Properties predicted by machine learning for possibly hypothetical materials

We ran ML-r²SCAN+rVV10 on the cesium thallium oxide CsTlO [C2/m] and found that its highest zone-centre LO frequency is 446 cm⁻¹.
When the barium scandium chromium oxide Ba3Sc2CrO9 [P63mc] is calculated with ML-r2SCAN meta-GGA, the highest zone-centre LO frequency is 813 cm⁻¹.
When La3Ga2As2Br3O11 [P1] is calculated with ML-r²SCAN+rVV10, the highest zone-centre LO frequency is 906 cm⁻¹.
When the sodium manganese iron oxide NaMn2FeO6 [C2/m] is calculated with ML-r²SCAN+U, the highest zone-centre LO frequency is 688 cm⁻¹.
We ran ML-r²SCAN+rVV10 on ErPSe4 [P-1] and found that its highest zone-centre LO frequency is 480 cm⁻¹.
We ran ML-r2SCAN meta-GGA on the scandium zirconium oxide Sc2ZrO5 [Pnma] and found that its highest zone-centre LO frequency is 758 cm⁻¹.
We ran ML-r²SCAN+rVV10 on the potassium nickel antimonide K2NiSb [Cmcm] and found that its highest zone-centre LO frequency is 246 cm⁻¹.
When MgGeN2 [I-42d] is calculated with ML-r2SCAN meta-GGA, the highest zone-centre LO frequency is 818 cm⁻¹.
We ran ML-r2SCAN meta-GGA on the barium lutetium ruthenium oxide Ba2LuRuO6 [P21/c] and found that its highest zone-centre LO frequency is 743 cm⁻¹.
When C5H6BiF4As [Cc] is calculated with ML-r²SCAN+rVV10, the highest zone-centre LO frequency is 3243 cm⁻¹.
We ran ML-r2SCAN meta-GGA on the lithium yttrium oxide LiYO2 [P21/c] and found that its highest zone-centre LO frequency is 695 cm⁻¹.
We ran ML-r²SCAN+rVV10 on GeAs2S6 [R3] and found that its highest zone-centre LO frequency is 429 cm⁻¹.
We ran ML-r²SCAN+U on the cesium titanium fluoride Cs3TiF7 [P4/mbm] and found that its highest zone-centre LO frequency is 650 cm⁻¹.
We ran ML-r²SCAN+U on AlMn2YSr2O7 [Ima2] and found that its highest zone-centre LO frequency is 827 cm⁻¹.
We ran ML-r2SCAN meta-GGA on Rh2(SeO4)3 [R-3] and found that its highest zone-centre LO frequency is 947 cm⁻¹.
We ran ML-r2SCAN meta-GGA on SrTl2As2O7 [R-3m] and found that its highest zone-centre LO frequency is 936 cm⁻¹.
When LuBO3 [R-3c] is calculated with ML-r²SCAN+U, the highest zone-centre LO frequency is 1393 cm⁻¹.
When BaK2Si2O6 [Amm2] is calculated with ML-r2SCAN meta-GGA, the highest zone-centre LO frequency is 1080 cm⁻¹.
When Pb2SiO4 [P-1] is calculated with ML-r2SCAN meta-GGA, the highest zone-centre LO frequency is 1018 cm⁻¹.
When KVSe2O8 [C2/m] is calculated with ML-r²SCAN+U, the highest zone-centre LO frequency is 997 cm⁻¹.
When MoNa2Te4O12 [C2/c] is calculated with ML-r2SCAN meta-GGA, the highest zone-centre LO frequency is 885 cm⁻¹.
We ran ML-r²SCAN+U on the sodium rubidium iron oxide Na2Rb3FeO4 [P1] and found that its highest zone-centre LO frequency is 623 cm⁻¹.
When AlGeSbO6 [P-31c] is calculated with ML-r2SCAN meta-GGA, the highest zone-centre LO frequency is 811 cm⁻¹.
We ran ML-r2SCAN meta-GGA on the radium cadmium yttrium oxide RaCd2Y6O12 [P-6] and found that its highest zone-centre LO frequency is 620 cm⁻¹.